| formula | method | remark | electron injection barrier [eV] |
|---|---|---|---|
| a-Sc0.9Ga0.1O1.5–1L-MoS2 interface | ML-r2SCAN with hybrid band edges | a learned potential made the glass; this method failed a lab check | 2.71 |
| a-Sm0.9Zn0.1O1.45–Si interface | ML-r2SCAN with hybrid band edges | a learned potential made the glass; this method failed a lab check; 4f levels left out | 1.40 |
| amorphous B0.6Sm0.4O1.5 on InGaAs2 | ML-r2SCAN with hybrid band edges | a learned potential made the glass; this method failed a lab check; 4f levels left out | 3.69 |
| a-Ge0.9Hf0.1O2–1L-WSe2 interface | ML-r2SCAN with hybrid band edges | a learned potential made the glass; this method failed a lab check | 0.04 |
| a-GaScO3–1L-MoTe2 interface | ML-r2SCAN with hybrid band edges | a learned potential made the glass; this method failed a lab check | 1.18 |
| a-Hf0.7Sn0.3O2–InGaAs2 interface | ML-r2SCAN with hybrid band edges | a learned potential made the glass; this method failed a lab check | 1.69 |
| a-Ti0.8Hf0.2O2–InAlAs2 interface | ML-r2SCAN with hybrid band edges | a learned potential made the glass; this method failed a lab check | 0.53 |
| a-Zr0.6Y0.4S1.8–1L-MoS2 interface | ML-r2SCAN with hybrid band edges | a learned potential made the glass; this method failed a lab check | 1.26 |
| a-Al0.5Y0.5O1.09N0.27–InGaAs2 interface | ML-r2SCAN with hybrid band edges | a learned potential made the glass; this method failed a lab check | 2.56 |
| amorphous B0.9Mg0.1O1.45 on monolayer WSe2 | ML-r2SCAN with hybrid band edges | a learned potential made the glass; this method failed a lab check | 2.69 |
| amorphous Tb0.8Ho0.2O1.5 on monolayer WSe2 | ML-r2SCAN with hybrid band edges | a learned potential made the glass; this method failed a lab check; 4f levels left out | 2.58 |
| amorphous Si0.8Dy0.2O1.9 on GaN | ML-r2SCAN with hybrid band edges | a learned potential made the glass; this method failed a lab check; 4f levels left out | 3.54 |